Machine-learning estimates, not calculations

ML-estimated r2SCAN meta-GGA run on SiC (P63mc), N migration by the interstitial mechanism, 4H, charge -3 finished: migration barrier = 2.43 eV
estimated HSE06 hybrid DFT run on monoclinic hafnia (P21/c), substitutional nitrogen on the oxygen site next to substitutional bromine on the oxygen site finished: pairing energy (neutral pair from neutral constituents, isolated defects minus complex) = 4.11 eV